A fitted model's guesses (not calculations)

With ML-r2SCAN+U, we obtain for tetragonal Ge$_4$Mn$_2$O$_{12}$Ti (P4/nbm, tetragonal) a phonon band center of 397 cm-1. With ML-r2SCAN+rVV10, we obtain for trigonal Mg$_2$N$_2$Ra (P-3m1, trigonal) a phonon band center of 286 cm-1. With ML-r²SCAN, we obtain for triclinic Ba$_3$BiIO$_9$Ta$_2$ (P1, triclinic) a phonon band center of 264 cm-1. With ML-r²SCAN, we obtain for triclinic AlGaO$_2$P$_2$Sr$_2$ (P-1, triclinic) a phonon band center of 270 cm-1. Calculations on hexagonal CrSe$_4$W (P-6m2, hexagonal) with ML-r2SCAN+rVV10 yield a phonon band center of 189 cm-1. With ML-r2SCAN+U, we obtain for MnNi2PPtO7 (P1) a phonon band center of 406 cm-1. With ML-r²SCAN, we obtain for orthorhombic Ba$_2$In$_2$O$_5$ (Pnma, orthorhombic) a phonon band center of 251 cm-1. Calculations on triclinic LaMnNb$_{15}$O$_{48}$Sr$_7$ (P1, triclinic) with ML-r²SCAN yield a phonon band center of 356 cm-1.